# Values estimated by a neural network

- orthorhombic Gd3CdCu5O13 [Pmn21]: ML-r2SCAN formation energy -1.75 eV per atom
- triclinic Zn5(PO4)3Cl [P1]: ML-r2SCAN formation energy -2.09 eV per atom